Properties predicted by machine learning for real and hypothetical materials (not calculations).

We ran ML-r2SCAN+rVV10 on BaBrF (space group P4/nmm, tetragonal) and found that its hole effective mass mh* in the (001) plane is 2.2 m_e.
We ran ML-r2SCAN+U on ScCrSbO6 (space group P4_2nm, tetragonal) and found that its hole effective mass mh* in the (001) plane is 2.8 m_e.
When ZnGa2O(BO3)2 (space group R32) is calculated with ML-r2SCAN meta-GGA, the hole effective mass mh* in the (001) plane is 8 m_e.
We ran ML-r2SCAN+rVV10 on SrGaGeH (space group P3m1, trigonal) and found that its hole effective mass mh* in the (001) plane is 0.22 m_e.
When TlSbF6 (space group R-3, rhombohedral) is calculated with ML-r2SCAN meta-GGA, the hole effective mass mh* in the (001) plane is 4 m_e.
We ran ML-r2SCAN+rVV10 on CrPoI (space group P3m1, trigonal) and found that its hole effective mass mh* in the (001) plane is 0.9 m_e.
We ran ML-r2SCAN+rVV10 on K3NaY4Mg4Cl24 (space group P312, trigonal) and found that its hole effective mass mh* in the (001) plane is 17 m_e.
We ran ML-r2SCAN+rVV10 on SrSnCl6 (space group R-3m, rhombohedral) and found that its hole effective mass mh* in the (001) plane is 1.8 m_e.
When Zr2Tl3Pb3C3O16 (space group I4/mmm, tetragonal) is calculated with ML-r2SCAN meta-GGA, the hole effective mass mh* in the (001) plane is 2.2 m_e.
When Zn2AsPN4 (space group I-4, tetragonal) is calculated with ML-r2SCAN meta-GGA, the hole effective mass mh* in the (001) plane is 1.0 m_e.
When CaHI (space group P4/nmm, tetragonal) is calculated with ML-r2SCAN+rVV10, the hole effective mass mh* in the (001) plane is 1.6 m_e.
When K2NaZrSeBrF4 (space group I4mm, tetragonal) is calculated with ML-r2SCAN meta-GGA, the hole effective mass mh* in the (001) plane is 3.0 m_e.
When Ni2(WO4)3 (space group R-3) is calculated with ML-r2SCAN+U, the hole effective mass mh* in the (001) plane is 13 m_e.
We ran ML-r2SCAN meta-GGA on Cd4SrF10 (space group I4/m, tetragonal) and found that its hole effective mass mh* in the (001) plane is 6 m_e.
When GdCrSeO6 (space group P-31c, trigonal) is calculated with ML-r2SCAN+U, the hole effective mass mh* in the (001) plane is 7 m_e.
We ran ML-r2SCAN meta-GGA on NaHoCu2F8 (space group I422) and found that its hole effective mass mh* in the (001) plane is 27 m_e.
We ran ML-r2SCAN meta-GGA on K4YPu3S8 (space group R-3m, rhombohedral) and found that its hole effective mass mh* in the (001) plane is 8 m_e.
When Ag2TiF6 (space group P4_2/mnm, tetragonal) is calculated with ML-r2SCAN meta-GGA, the hole effective mass mh* in the (001) plane is 7 m_e.
When Ba2HgS2Cl2 (space group P4/mmm) is calculated with ML-r2SCAN+rVV10, the hole effective mass mh* in the (001) plane is 0.9 m_e.
When MgPo (space group R-3m, rhombohedral) is calculated with ML-r2SCAN meta-GGA, the hole effective mass mh* in the (001) plane is 1.0 m_e.
When Cs2KMg2F7 (space group I4/mmm, tetragonal) is calculated with ML-r2SCAN meta-GGA, the hole effective mass mh* in the (001) plane is 5 m_e.
When AgInGa2S4 (space group I-4, tetragonal) is calculated with ML-r2SCAN meta-GGA, the hole effective mass mh* in the (001) plane is 1.3 m_e.
We ran ML-r2SCAN meta-GGA on Li7SbO6 (space group R3, rhombohedral) and found that its hole effective mass mh* in the (001) plane is 6 m_e.
When Ca3Pd2TiO9 (space group P-3m1, trigonal) is calculated with ML-r2SCAN+U, the hole effective mass mh* in the (001) plane is 2.9 m_e.